Estimates only: a machine-learned model predicted what each named method would give, and no value below is a calculation or measurement. Some random noise has been added.

The ML-predicted HSE06 number for the pair binding energy (neutral defects, energy released on pairing) of a substitutional fluorine dopant neighboring a substitutional rhenium dopant in diamond cubic Si is about 2.36 eV.
Result for the vacancy-dopant cluster As2SV in diamond cubic silicon (remark: all defects neutral), ML-predicted HSE06 level, cumulative binding energy: 6.1 eV.
[ML-predicted HSE06] The binding energy (neutral defects, positive = bound) for Zn on Ge's site next to interstitial Zr in diamond-cubic Ge (Fd-3m) is about 2.0 eV.
The ML-predicted HSE06 prediction for the interstitial-to-cluster binding energy of a vacant site bordered by four As in substitutional positions in diamond cubic Si (Fd-3m) after capturing the W interstitial (remark: all defects neutral) is 1.3 eV.
The binding energy (positive if they attract) (between neutral defects) that ML-predicted HSE06 assigns to the (Zn_Si–Coᵢ) defect complex in zinc-blende Si₀.₅Ge₀.₅ (an ordered alloy) is 1.47 eV.
